ML-r²SCAN gives the (111) surface of Ir2GaSi3 (Pmma) an electron work function of 4.71 eV. ML-r2SCAN+rVV10 predicts that hexagonal WSe₂ (0001) covered by cubic TbHg (100), fit 2 (remark: this method failed a lab check) has an ideal work of separation (W_sep) of 1.35 J/m2.